ML-r²SCAN+rVV10 with HSE06 band edges gives cubic cesium hexachloroplumbate(IV) (110) with a rhombohedral antimony (0001) overlayer (remark: this method failed a lab check) a Φ$_{Bn}$ of 0.08 eV. ML-r²SCAN+rVV10 gives GaZn$_{2}$V$_{2}$AlMg$_{2}$N$_{8}$ [P$\bar{1}$, triclinic] an electron band mass of 1.72 m0.